Q: What does ML-HSE06 hybrid DFT give for Mg2As2O7 (C2/m)?
A: The refractive index is 1.70.

Task: estimate the ML-r²SCAN and r²SCAN+rVV10 result for K2NiSe2 (Immm).
Answer: refractive index 2.34